ML-r²SCAN shifted to the HSE06 gap gives SrSiV2O8 [C2/m, no. 12] an α_direct at λ = 589 nm of 0.0 per μm. ML-r2SCAN predicts that Mo8Sn3Ta10Mg3Tb3 [P-42m, no. 111] has a dip reflectivity R_dip of 49.8 %.